According to ML-DFT (r2SCAN), CeOF<sub>2</sub> (space group P4/mmm) has a c-axis hole mass m<sub>h</sub>,c of 1.20 m_e.